the As impurity in Ti at T = 850 K was studied in ML-r2SCAN, where its ΔG$_{seg}$ (bulk → GB) equals -0.45 eV.
the S impurity in Pd at T = 450 K was studied in ML-r2SCAN, where its ΔG$_{seg}$ (bulk → GB) equals -1.14 eV.
the F impurity in Cu at T = 850 K was studied in ML-r2SCAN, where its ΔG$_{seg}$ (bulk → GB) equals -0.90 eV.
Within ML-r2SCAN, Br solute in hcp Co at 400 K is found to have a ΔG$_{seg}$ (bulk → GB) of -1.16 eV.
Within ML-r2SCAN, the Cu impurity in Au at T = 700 K is found to have a ΔG$_{seg}$ (bulk → GB) of -0.15 eV.
Within ML-r2SCAN, the Sc impurity in Ir at T = 850 K is found to have a ΔG$_{seg}$ (bulk → GB) of -0.57 eV.
Ru in hcp Co at 400 K was studied in ML-r2SCAN, where its ΔG$_{seg}$ (bulk → GB) equals -0.20 eV.
the Zr impurity in Ni at T = 850 K was studied in ML-r2SCAN, where its ΔG$_{seg}$ (bulk → GB) equals -1.11 eV.
the Hg impurity in Al at T = 700 K was studied in ML-r2SCAN, where its ΔG$_{seg}$ (bulk → GB) equals -0.42 eV.
Within ML-r2SCAN, Mn in Al at 550 K is found to have a ΔG$_{seg}$ (bulk → GB) of -0.10 eV.
the Hf impurity in Ru at T = 500 K was studied in ML-r2SCAN, where its ΔG$_{seg}$ (bulk → GB) equals -0.48 eV.
the I impurity in Al at T = 550 K was studied in ML-r2SCAN, where its ΔG$_{seg}$ (bulk → GB) equals -1.79 eV.